These calculated values have been blurred a little, so none is exact.

This section concerns a Si atom occupying an Al lattice site neighboring a S atom occupying a N lattice site in aluminum nitride (AlN), whose E_bind for (S(N)-Si(Al))^{+2} formed from S(N)^{+1} + Si(Al)^{+1} (energy released on pairing) in approximate HSE06 hybrid DFT is about -0.68 eV.
The approximate HSE06 hybrid DFT functional places the trap depth Ec − Et (+2/+1) for Cl on O's site next to Ti on Ga's site in β-Ga2O3 (C2/m) at 0.88 eV.
Approximate HSE06 hybrid DFT trap depth Ec − Et (+1/0) for a Zr atom occupying an Al lattice site neighboring a Sc atom occupying an Al lattice site in aluminum nitride (AlN): about 1.33 eV.
The approximate r²SCAN (Ansatz, unrelaxed, k points: 4) value of the bulk-to-site segregation energy for Ga substituting for Si in plane 2 (site 3, 4 Si neighbors) at the a-Ni0.50Si0.50/Si interface, sample 4 is about 0.04 eV.
Next is a B atom occupying a Si lattice site neighboring an As atom occupying a Si lattice site in 4H-silicon carbide, where approximate HSE06 hybrid DFT puts the E_bind for Fermi energy at the valence band edge (energy released on pairing) at about 0.2 eV.
The approximate r²SCAN+rVV10 data give the W_sep for a tetragonal HfO2(001)/hexagonal Na3As(0001) stack as about 0.2 J m-2.
Result for Si0.5Ge0.5 on Ge(001) with a substitutional As impurity (Ge or Si site) at the interface (0.78×10¹⁴ atoms/cm²) (remark: the alloy is an ordered stand-in), approximate r2SCAN meta-GGA level, E(impurity at interface) − E(impurity in bulk Ge): about -0.1 eV.
